# Surrogate-model predictions (not simulated directly)

crystal	method	remark	Young's modulus of elasticity [GPa]
a-Si0.64Zr0.26Al0.1O1.95	ML-r²SCAN+rVV10	a learned potential made the glass	75
a-Hf0.62Ti0.32Lu0.06O1.97	ML-r²SCAN+rVV10	a learned potential made the glass	140
amorphous Ge51Zr32Hf17 oxide	ML-r²SCAN+rVV10	a learned potential made the glass	94
amorphous aluminum hafnium scandium strontium oxynitride (Al0.37Hf0.28Sc0.21Sr0.14O1.047N0.349)	ML-r²SCAN+rVV10	a learned potential made the glass	128
a-Si0.56In0.27H0.12N0.05 (ρ = 2.048 g/cm³)	ML-r²SCAN+rVV10	a learned potential made the glass	74
a-Se-Si (30 at.% Si, balance Se)	ML-r²SCAN+rVV10	a learned potential made the glass	12
a-P0.69N0.19B0.12 (ρ = 2.330 g/cm³)	ML-r²SCAN+rVV10	a learned potential made the glass	98
a-Hf0.63Nb0.37O2.19	ML-r²SCAN+rVV10	a learned potential made the glass	119
amorphous Si87Mg10P3 oxynitride with 18% N	ML-r²SCAN+rVV10	a learned potential made the glass	95
amorphous Ni68B16Si16	ML-r²SCAN	a learned potential made the glass; the modulus is about 15% above a fully relaxed glass's	139
a-Ti0.76Ta0.24Ox	ML-r²SCAN+rVV10	a learned potential made the glass	113
a-Si0.71Ti0.23Al0.06O1.97	ML-r²SCAN+rVV10	a learned potential made the glass	65
a-Nb0.47Y0.36Si0.17O2.05	ML-r²SCAN+rVV10	a learned potential made the glass	88
amorphous Ba92P8 oxide	ML-r²SCAN+rVV10	a learned potential made the glass	37
non-crystalline Al-Sr-O-N (cation ratio Al:Sr = 90:10, N/(N+O) = 0.3)	ML-r²SCAN+rVV10	a learned potential made the glass	157
amorphous silicon aluminum sodium lanthanum oxynitride (Si0.55Al0.22Na0.18La0.05O1.063N0.354)	ML-r²SCAN+rVV10	a learned potential made the glass	100